Surrogate-model predictions

estimated HSE06 predicts that interstitial Fe next to interstitial O in ferroelectric orthorhombic HfO2 has a E_B (neutral) of 2.86 eV.